Cr2W5V5 [#12], (001)-oriented surface
functional: an ML model of the study of adsorption in HSE06 (starting from r2SCAN's structures)
ΔE_ads(CO) at the HSE06 level: -2.94 eV

1L α-In2Se3 (octahedral In down) contacted by TiTe2
functional: ML-r2SCAN+rVV10 with HSE06 band edges
remark: this method failed a lab check
E_c − E_F at the interface: -0.12 eV

Zn2InGaSb2Te2 [P1], interstitial H
functional: an ML model of the study of a defect (r2SCAN+rVV10, against HSE06's band edges)
remark: further charges may be stable
mid-gap defect formation energy in the most favourable chemical-potential limit: 1.80 eV

Co6Ga6Mg9Ge11 [#194]
functional: ML-r²SCAN
ω_p: 2.27 eV

GaLu3 on amorphous Al2O3
functional: ML-r²SCAN
remark: a learned potential made the glass
unrelaxed W_ad: 3.82 J/m2

Tl gate electrode on a-Al2O3, with 7 interfacial O atoms per nm²
functional: ML-r²SCAN
remark: a learned potential made the glass
unrelaxed W_ad: 2.21 J/m2

film of a-Zr0.9Sr0.1O1.9 on 1L MoTe2
functional: ML-r2SCAN with hybrid band edges
remark: a learned potential made the glass; this method failed a lab check
ΔE_c (Zr0.9Sr0.1O1.9 relative to MoTe2): 1.73 eV

Ca3Na3SiSb3O14 [#12]
functional: ML-r²SCAN
hole effective mass: 4.6 m_0

CaO [#57], Au_Ca defect
functional: an ML model of the study of a defect (r2SCAN+rVV10, against HSE06's band edges)
remark: further charges may be stable
mid-gap defect formation energy in the most favourable chemical-potential limit: 1.66 eV

LaSi/4H-SiC (0001) Schottky junction
functional: ML-r2SCAN with HSE06 band edges
remark: this method failed a lab check
E_c − E_F at the interface: 0.98 eV

ScFe3GePt3O14 [#12], V_O defect, growth conditions giving the lowest defect formation energy
functional: ML-r2SCAN with HSE06 band edges
remark: further charges may be stable
defect formation enthalpy with the Fermi energy at midgap: 2.00 eV

YIr/InGaP2 (001) Schottky junction
functional: ML-r²SCAN
interfacial energy γ: -0.57 J/m2